Estimates, from a fitted model

# ML-estimated band gap [electron-volts]
nickel magnesium oxide Ni<sub>0.2</sub>Mg<sub>0.8</sub>O, 4.5
cerium niobium tantalum oxide Ce<sub>3</sub>Nb<sub>0.98</sub>Ta<sub>0.02</sub>O<sub>7</sub>, 2.7
barium indium arsenide Ba<sub>3</sub>In<sub>2</sub>As<sub>4</sub>, 0.9
I<sub>0.9</sub>Al<sub>0.1</sub>, 1.8
BiAl6Te4, 1.2
BiS<sub>0.11</sub>Se<sub>0.89</sub>I, 1.3
Co1.92Ni0.08SiO4, 3.7
cadmium hafnium selenide Cd<sub>8</sub>Hf<sub>2</sub>Se<sub>13</sub>, 1.6
K2PdI6 [Fm-3m], 1.1
Sr3TiSiO7, 3.6
europium gallium hydride EuGa<sub>2</sub>H<sub>8</sub>, 3.1
RbSnPS<sub>5</sub> [P2<sub>1</sub>/c, No. 14], 2.5
Al<sub>1.977</sub>Fe<sub>0.0252</sub>Ca<sub>0.0028</sub>Si<sub>0.995</sub>O<sub>5</sub>, 6.5
CaSi<sub>2</sub>PtO<sub>7</sub>, 2.9
Cs<sub>2</sub>Zn<sub>7</sub>Te<sub>4</sub>Se<sub>4</sub>, 2.3
strontium niobium vanadium oxide Sr<sub>3</sub>Nb<sub>3</sub>VO<sub>13</sub>, 3.1
Ti2P2Li4O11, 3.9
Cs<sub>3</sub>B<sub>6</sub>ClO<sub>10</sub>, 6.8
indium iron fluoride In<sub>0.7</sub>Fe<sub>0.3</sub>F<sub>3</sub>, 4.3
potassium cesium phosphide K<sub>2.99</sub>Cs<sub>0.01</sub>P, 1.1
N<sub>0.15</sub>C<sub>0.85</sub>, 2.7
gallium fluoride GaF<sub>2</sub>, 5.3
EuGeNiS<sub>4</sub>, 1.9
rubidium aluminum selenide Rb<sub>2</sub>Al<sub>2</sub>Se<sub>5</sub>, 2.6